Surrogate-model predictions

formula, symmetry, case, theory, result
zinc-blende SiGe, F-43m, "Be_i defect and the Sb-on-Ge substitution side by side, an ordered alloy", estimated HSE06, pair binding energy for a Fermi level at the conduction band's bottom 0.25 eV
β-Si3N4, -, first-neighbour pair formed by interstitial Fe and interstitial K, surrogate HSE06, pair binding energy for a Fermi level at the valence band's top -1.05 eV
bixbyite In2O3, -, complex of Mo substituting for In and Be on the In sublattice at nearest-neighbour separation, surrogate HSE06, energy released by the reaction Be_In(-1) + Mo_In(+3) → Be_In–Mo_In(+2) 1.49 eV
ZnTe, F-43m, Mo on Zn's site next to Ni on Zn's site, estimated HSE06, charge-neutral pair binding energy 0.1 eV
4H-SiC, -, aluminum on the silicon site next to manganese replacing a silicon atom, surrogate HSE06, pair binding energy at total charge 0 0.53 eV
rutile SnO2, P42/mnm, complex of the N_O substitutional defect and Y substituting for Sn at nearest-neighbour separation, surrogate HSE06, binding energy (positive if they attract) (N_O(+2) + Y_Sn(-1) → N_O–Y_Sn(+1)) 1.39 eV
alpha-quartz GeO2, -, 1NN complex of the Zn-on-Ge substitution with Mo on the Ge sublattice, ML-predicted HSE06, "complex binding energy, Mo_Ge(+2) + Zn_Ge(-1) → Mo_Ge–Zn_Ge(+1) 2.11 eV"
cubic GaP, -, Zn occupying one Ga site in the first coordination shell of the C-on-Ga substitution, surrogate HSE06, binding energy (positive if they attract) (between neutral defects) 2.11 eV